Estimated by a model fitted to DFT

| crystal | symmetry | system | theory | result |
|---|---|---|---|---|
| monoclinic HfO2 | P21/c | substitutional Ba on the Hf sublattice paired with a Se_O substitution | ML-estimated HSE06 | Fermi-level-dependent binding energy at the host's own trapped hole's level 0.98 eV |
| Hf0.5Zr0.5O2 in hafnia's polar orthorhombic form, with Hf and Zr in alternate (001) planes | - | La substituting for Hf next to Mn substituting for Zr | ML-estimated HSE06 | defect-pair binding energy for La_Hf(-1) + Mn_Zr(0) → La_Hf–Mn_Zr(-1) 0.22 eV |
| 2H-MoS2 | - | La_Mo-P_Mo complex | surrogate HSE06 | binding energy associated with La_Mo(-1) + P_Mo(-1) → La_Mo–P_Mo(-2) 0.2 eV |
| wurtzite ZnO | - | nearest-neighbor pair of a Zn atom at an interstitial site and In replacing a Zn atom | ML-HSE06 | binding energy (positive if they attract) (In_Zn(+1) + Zn_i(+2) + 2 e⁻ → In_Zn–Zn_i(+1)) -0.5 eV |